Q: What does ML-r2SCAN with HSE06's shift give for amorphous Si91Ba9 oxynitride with 71% N (remark: a learned potential made the glass; this method failed a lab check)?
A: The predicted Tauc bandgap E_g is 4.64 eV.

Task: estimate the ML-r2SCAN with HSE06's shift result for amorphous AlAsSe (atomic ratio Al:As:Se = 6:50:44) (remark: a learned potential made the glass; this method failed a lab check).
Answer: predicted Tauc bandgap E_g 1.37 eV

Q: What does ML-r2SCAN with HSE06's shift give for amorphous Hf–Mg–Al–O (25.4 at.% Hf, 6.9 at.% Mg, 4 at.% Al and 63.7 at.% O) (remark: a learned potential made the glass; this method failed a lab check)?
A: The predicted Tauc bandgap E_g is 5.59 eV.

Q: What does ML-r2SCAN with HSE06's shift give for amorphous Si–Y–B–O–N (26.1 at.% Si, 14.1 at.% Y, 2.6 at.% B, 17.2 at.% O and 40 at.% N) (remark: a learned potential made the glass; this method failed a lab check)?
A: The predicted Tauc bandgap E_g is 4.16 eV.

Q: What does ML-r2SCAN with HSE06's shift give for amorphous Zr86La14 oxide (remark: a learned potential made the glass; this method failed a lab check)?
A: The predicted Tauc bandgap E_g is 5.14 eV.

Q: What does ML-r2SCAN with HSE06's shift give for amorphous GeAsTeS (atomic ratio Ge:As:Te:S = 49:8:41:2) (remark: a learned potential made the glass; this method failed a lab check)?
A: The predicted Tauc bandgap E_g is 0.35 eV.

Q: What does ML-r2SCAN with HSE06's shift give for amorphous Al90Zr10 oxide (remark: a learned potential made the glass; this method failed a lab check)?
A: The predicted Tauc bandgap E_g is 5.67 eV.

Task: estimate the ML-r2SCAN with HSE06's shift result for amorphous Y43Si36B21 oxide (remark: a learned potential made the glass; this method failed a lab check).
Answer: predicted Tauc bandgap E_g 6.35 eV

Q: What does ML-r2SCAN with HSE06's shift give for amorphous Hf–Zn–O (32.4 at.% Hf, 1.4 at.% Zn and 66.2 at.% O) (remark: a learned potential made the glass; this method failed a lab check)?
A: The predicted Tauc bandgap E_g is 5.43 eV.

Q: What does ML-r2SCAN with HSE06's shift give for amorphous GeSiSe (atomic ratio Ge:Si:Se = 43:34:23) (remark: a learned potential made the glass; this method failed a lab check)?
A: The predicted Tauc bandgap E_g is 0.87 eV.

Task: estimate the ML-r2SCAN with HSE06's shift result for amorphous Ta–Ti–Zr–O (12.5 at.% Ta, 11.6 at.% Ti, 7.2 at.% Zr and 68.8 at.% O) (remark: a learned potential made the glass; this method failed a lab check).
Answer: predicted Tauc bandgap E_g 4.31 eV

Q: What does ML-r2SCAN with HSE06's shift give for amorphous Y–La–O (36 at.% Y, 4 at.% La and 60 at.% O) (remark: a learned potential made the glass; this method failed a lab check)?
A: The predicted Tauc bandgap E_g is 5.17 eV.

Task: estimate the ML-r2SCAN with HSE06's shift result for amorphous Hf–Nb–Si–Sr–O (17.9 at.% Hf, 6.4 at.% Nb, 5.1 at.% Si, 4.4 at.% Sr and 66.3 at.% O) (remark: a learned potential made the glass; this method failed a lab check).
Answer: predicted Tauc bandgap E_g 4.59 eV

Q: What does ML-r2SCAN with HSE06's shift give for amorphous Si–Mg–B–O–N (22.7 at.% Si, 18.7 at.% Mg, 3.1 at.% B, 28.8 at.% O and 26.6 at.% N) (remark: a learned potential made the glass; this method failed a lab check)?
A: The predicted Tauc bandgap E_g is 4.85 eV.

Task: estimate the ML-r2SCAN with HSE06's shift result for amorphous Si–B–O–N (34.2 at.% Si, 3.4 at.% B, 40.6 at.% O and 21.9 at.% N) (remark: a learned potential made the glass; this method failed a lab check).
Answer: predicted Tauc bandgap E_g 5.35 eV

Task: estimate the ML-r2SCAN with HSE06's shift result for amorphous Si–La–Y–O–N (20.6 at.% Si, 15.3 at.% La, 2.3 at.% Y, 50 at.% O and 11.7 at.% N) (remark: a learned potential made the glass; this method failed a lab check).
Answer: predicted Tauc bandgap E_g 4.81 eV

Q: What does ML-r2SCAN with HSE06's shift give for amorphous Te–Y–O (30.2 at.% Te, 3.7 at.% Y and 66 at.% O) (remark: a learned potential made the glass; this method failed a lab check)?
A: The predicted Tauc bandgap E_g is 3.61 eV.

Q: What does ML-r2SCAN with HSE06's shift give for amorphous Hf–Ti–Al–O (25.9 at.% Hf, 6.1 at.% Ti, 1.7 at.% Al and 66.4 at.% O) (remark: a learned potential made the glass; this method failed a lab check)?
A: The predicted Tauc bandgap E_g is 4.32 eV.

Task: estimate the ML-r2SCAN with HSE06's shift result for amorphous Pb–Bi–Sn–O (19.3 at.% Pb, 18.4 at.% Bi, 5.1 at.% Sn and 57.2 at.% O) (remark: a learned potential made the glass; this method failed a lab check).
Answer: predicted Tauc bandgap E_g 2.87 eV

Task: estimate the ML-r2SCAN with HSE06's shift result for amorphous SbTeSe (atomic ratio Sb:Te:Se = 33:38:29) (remark: a learned potential made the glass; this method failed a lab check).
Answer: predicted Tauc bandgap E_g 0.85 eV

Q: What does ML-r2SCAN with HSE06's shift give for a-Ga$_{17}$As$_{14}$S$_{69}$ (at.%) (remark: a learned potential made the glass; this method failed a lab check)?
A: The predicted Tauc bandgap E_g is 2.04 eV.

Task: estimate the ML-r2SCAN with HSE06's shift result for amorphous AlGeSeS (atomic ratio Al:Ge:Se:S = 7:33:39:21) (remark: a learned potential made the glass; this method failed a lab check).
Answer: predicted Tauc bandgap E_g 1.56 eV

Task: estimate the ML-r2SCAN with HSE06's shift result for amorphous Ta63Nb21Si16 oxide (remark: a learned potential made the glass; this method failed a lab check).
Answer: predicted Tauc bandgap E_g 4.51 eV

Q: What does ML-r2SCAN with HSE06's shift give for amorphous Nb90La10 oxide (remark: a learned potential made the glass; this method failed a lab check)?
A: The predicted Tauc bandgap E_g is 4.20 eV.

Q: What does ML-r2SCAN with HSE06's shift give for amorphous Ta63Mg22Bi15 oxide (remark: a learned potential made the glass; this method failed a lab check)?
A: The predicted Tauc bandgap E_g is 4.48 eV.

Task: estimate the ML-r2SCAN with HSE06's shift result for amorphous Ge24Ga4Se72 (remark: a learned potential made the glass; this method failed a lab check).
Answer: predicted Tauc bandgap E_g 1.68 eV

Q: What does ML-r2SCAN with HSE06's shift give for amorphous B79Bi21 oxide (remark: a learned potential made the glass; this method failed a lab check)?
A: The predicted Tauc bandgap E_g is 4.77 eV.

Q: What does ML-r2SCAN with HSE06's shift give for amorphous Ti48Bi45Hf7 oxide (remark: a learned potential made the glass; this method failed a lab check)?
A: The predicted Tauc bandgap E_g is 3.64 eV.

Task: estimate the ML-r2SCAN with HSE06's shift result for amorphous Ti–Nb–Sc–Zr–O (17.6 at.% Ti, 8.2 at.% Nb, 3.9 at.% Sc, 2.9 at.% Zr and 67.4 at.% O) (remark: a learned potential made the glass; this method failed a lab check).
Answer: predicted Tauc bandgap E_g 4.13 eV

Q: What does ML-r2SCAN with HSE06's shift give for amorphous Ta–Bi–Ge–O (16.86 at.% Ta, 15.21 at.% Bi, 0.99 at.% Ge and 66.94 at.% O) (remark: a learned potential made the glass; this method failed a lab check)?
A: The predicted Tauc bandgap E_g is 4.04 eV.

Q: What does ML-r2SCAN with HSE06's shift give for amorphous B–Ga–O (28.8 at.% B, 11.2 at.% Ga and 60 at.% O) (remark: a learned potential made the glass; this method failed a lab check)?
A: The predicted Tauc bandgap E_g is 5.76 eV.

Q: What does ML-r2SCAN with HSE06's shift give for amorphous Ga20Se73Te7 (remark: a learned potential made the glass; this method failed a lab check)?
A: The predicted Tauc bandgap E_g is 1.15 eV.